Machine-learning estimates, not calculations

We ran estimated HSE06 on one As atom in place of a host O atom with one Ta atom in place of a host Hf atom as its nearest neighbour in monoclinic HfO2 (space group P21/c) and found that its binding energy (positive if they attract) (As_O(+1) + Ta_Hf(+1) → As_O–Ta_Hf(+2)) is 0.16 eV.